Neural-network predictions for possibly hypothetical materials (not simulated directly)

## BaCo2O4 [I41/a]
ML-HSE06 hybrid DFT results
formation enthalpy: -1.66 eV/atom